These calculated values have been blurred a little, so none is exact

| Formula | Space group | System | Theory | Remark | Result |
|---|---|---|---|---|---|
| orthorhombic YF3 | - | Hf interstitial carrying total charge +4 | approximate r2SCAN | The lowest form's or the saddle's largest moves, in the smaller cell and then in HSE06, add up to over 0.8 Å, so HSE06's value is less sure | migration enthalpy (along [0 1 0]) 2.03 eV |
| InP | F-43m | vacancy-mediated As_P (V_P partner) [+1], zinc-blende | approximate HSE06 | - | migration barrier (in all three dimensions) 2.83 eV |